According to ML-r²SCAN+rVV10, RbTlB2Cl8 [I-42d, #122] has an effective mass of conduction electrons within the a–b plane of 1.8 m₀.